Estimated by a model fitted to DFT

1. Pnma ScAlO3(100)/Pm-3m RbAu(110): ML-estimated r2SCAN+rVV10 work of separation 0.89 J/m²
2. Fd-3m ZrW2(110) on I4/mcm Cr5B3(101): ML-estimated r2SCAN+rVV10 work of separation 6.18 J/m²
3. P63/mmc Co(10-11)/I41md NbP(101): ML-estimated r2SCAN+rVV10 work of separation 3.84 J/m²
4. Fm-3m Th(100)/P4/mbm KAlF4(001): ML-estimated r2SCAN+rVV10 (remark: this method failed a lab check: work of separation) work of separation 0.24 J/m²
5. I4/mcm Mo5Si3(100)/Pm-3m MgAu(110): ML-estimated r2SCAN+rVV10 work of separation 2.69 J/m²
6. R-3c RhF3(0001)/R-3 ZnPdF6(0001): ML-estimated r2SCAN+rVV10 work of separation 2.5 J/m²
7. Cmce Ga(001)/Pa-3 RuTe2(111): ML-estimated r2SCAN+rVV10 (remark: this method failed a lab check: work of separation) work of separation 1.77 J/m²
8. Pm-3m SrMg(100)/I41/a BaMoO4(001): ML-estimated r2SCAN+rVV10 (remark: this method failed a lab check: work of separation) work of separation 0.86 J/m²
9. Im-3m V(100)/Pm-3m KZnF3(110): ML-estimated r2SCAN+rVV10 (remark: this method failed a lab check: work of separation) work of separation 1.43 J/m²
10. R-3m Ti8C5(0001)/Fm-3m ZrO2(111): ML-estimated r2SCAN+rVV10 (remark: this method failed a lab check: work of separation) work of separation 3.84 J/m²
11. Pm-3m TmIn3(111)/I41md NbP(001): ML-estimated r2SCAN+rVV10 work of separation 3.2 J/m²
12. I4/mmm HfH2(112)/Fm-3m PbF2(111): ML-estimated r2SCAN+rVV10 (remark: this method failed a lab check: work of separation) work of separation 1.22 J/m²
13. Pm-3m LaB6(111) on Fm-3m ThGe(100): ML-estimated r2SCAN+rVV10 work of separation 1.58 J/m²
14. P41212 Ti5Si4(001) on Pm-3m HoRh(110): ML-estimated r2SCAN+rVV10 work of separation 3.02 J/m²
15. Ti(0001) on SrF2(110) (fluorite structure): ML-estimated r2SCAN+rVV10 (remark: this method failed a lab check: a work of adhesion's change between two substrates) work of separation 0.87 J/m²
16. P3121 Te(10-10) on I-42d CdSnAs2(110): ML-estimated r2SCAN+rVV10 work of separation 0.55 J/m²